ML-HSE06 predicts that Ba2VO(PO4)2 in C2/c has a predicted energy gap of 3.96 eV.

ML-HSE06 gives monoclinic MnBe₂(PO₄)₂ in P2/m a predicted energy gap of 5.92 eV.